Machine-learning estimates for possibly hypothetical materials (not simulated directly).

Q: What does ML-HSE06 + spin-orbit coupling give for the In0.25Ga0.75As0.8125Sb0.1875–Al0.875Ga0.125As0.6875Sb0.3125 heterointerface, pseudomorphic on In0.125Al0.875As(001)?
A: The estimated band gap of In0.25Ga0.75As0.8125Sb0.1875 is 0.7 eV.

Task: estimate the ML-HSE06 + spin-orbit coupling result for the In0.625Ga0.375As0.9375Sb0.0625–Al0.1875In0.8125P heterointerface, pseudomorphic on InAs(001).
Answer: estimated band gap of In0.625Ga0.375As0.9375Sb0.0625 0.23 eV

Q: What does ML-HSE06 + spin-orbit coupling give for the In0.5625Al0.4375As0.5625Sb0.4375–MgTe0.5625S0.4375 heterointerface, pseudomorphic on Hg0.625Mg0.375Se(001)?
A: The estimated band gap of In0.5625Al0.4375As0.5625Sb0.4375 is 0.9 eV.

Task: estimate the ML-HSE06 + spin-orbit coupling result for the In0.3125Ga0.6875As0.75Sb0.25–InP0.8125As0.1875 heterointerface, pseudomorphic on MgS0.375Se0.625(001).
Answer: estimated band gap of In0.3125Ga0.6875As0.75Sb0.25 0.52 eV

Task: estimate the ML-HSE06 + spin-orbit coupling result for Cd0.625Mg0.375Te/Hg0.5625Mg0.4375Te on CdTe(001).
Answer: estimated band gap of Cd0.625Mg0.375Te 1.8 eV

Q: What does ML-HSE06 + spin-orbit coupling give for the Cd0.5625Mg0.4375Se0.75Te0.25–Hg0.1875Zn0.25Cd0.3125Mg0.25Se heterointerface, pseudomorphic on InP(001)?
A: The estimated band gap of Cd0.5625Mg0.4375Se0.75Te0.25 is 1.7 eV.

Task: estimate the ML-HSE06 + spin-orbit coupling result for the ZnS–Mg0.9375Hg0.0625S heterointerface, pseudomorphic on GaAs(001).
Answer: estimated band gap of ZnS 2.8 eV

Q: What does ML-HSE06 + spin-orbit coupling give for InP/In0.125Al0.875As on GaAs(001)?
A: The estimated band gap of InP is 1.4 eV.

Q: What does ML-HSE06 + spin-orbit coupling give for AlAs0.625P0.375/Ge on GaAs0.25P0.75(110)?
A: The estimated band gap of AlAs0.625P0.375 is 1.7 eV.

Task: estimate the ML-HSE06 + spin-orbit coupling result for the Ga0.9375Al0.0625As–GaP heterointerface, pseudomorphic on GaAs(001).
Answer: estimated band gap of Al0.0625Ga0.9375As 1.4 eV

Q: What does ML-HSE06 + spin-orbit coupling give for Si0.6875Ge0.3125/Si0.25Ge0.75 on Si(110)?
A: The estimated band gap of Si0.6875Ge0.3125 is 0.8 eV.

Task: estimate the ML-HSE06 + spin-orbit coupling result for the In0.25Al0.6875Ga0.0625P–Al0.875Ga0.125As0.75P0.25 heterointerface, pseudomorphic on In0.25Ga0.75As(001).
Answer: estimated band gap of In0.25Al0.6875Ga0.0625P 1.9 eV

Task: estimate the ML-HSE06 + spin-orbit coupling result for GaAs/In0.0625Al0.1875Ga0.75As0.75Sb0.25 on AlAs0.9375P0.0625(001).
Answer: estimated band gap of GaAs 1.3 eV

Q: What does ML-HSE06 + spin-orbit coupling give for the In0.3125Al0.6875As0.1875P0.8125–Al0.8125In0.1875P heterointerface, pseudomorphic on ZnTe(001)?
A: The estimated band gap of In0.3125Al0.6875As0.1875P0.8125 is 1.2 eV.

Q: What does ML-HSE06 + spin-orbit coupling give for the Ga0.75Al0.25As–Al0.9375In0.0625P heterointerface, pseudomorphic on GaAs(001)?
A: The estimated band gap of Al0.25Ga0.75As is 1.6 eV.

Task: estimate the ML-HSE06 + spin-orbit coupling result for the Cd0.5625Hg0.4375Te–Ga0.1875Al0.8125Sb heterointerface, pseudomorphic on Al0.8125Ga0.1875Sb(001).
Answer: estimated band gap of Hg0.4375Cd0.5625Te 0.43 eV